Rough figures, taken from calculations and perturbed at random.

At the approximate r2SCAN level, the segregation energy at the deepest site for hafnium in aluminum at 650 K is -0.53 eV.
Within approximate r2SCAN, the segregation energy at the deepest site for selenium in ruthenium at 550 K comes to -1.53 eV.
Q: What is the approximate r2SCAN segregation energy at the deepest site for lithium in rhodium at 900 K? A: about 0.15 eV.
Applied to magnesium in platinum at 500 K, approximate r2SCAN gives the segregation energy at the deepest site as about 0.1 eV.
Modelling tungsten in cobalt at 800 K with approximate r2SCAN, one finds that the segregation energy at the deepest site is -0.68 eV.
With the approximate r2SCAN functional, the segregation energy at the deepest site for tungsten in nickel at 700 K works out to about -0.31 eV.
The entry for tantalum in ruthenium at 850 K records the approximate r2SCAN segregation energy at the deepest site as about 0.0 eV.
Checked the approximate r2SCAN segregation energy at the deepest site for Te in Ni at 800 K and got -1.00 eV.
Entry for Hf in hcp Co at 600 K: approximate r2SCAN segregation energy at the deepest site = about -0.1 eV.
We consider lead in gold at 650 K, for which the approximate r2SCAN segregation energy at the deepest site is about -1.1 eV.
The segregation energy at the deepest site for Cu in Ta at 800 K, according to approximate r2SCAN, is -1.1 eV.
The predicted segregation energy at the deepest site for Li in Rh at 900 K, using approximate r2SCAN, is -0.3 eV.
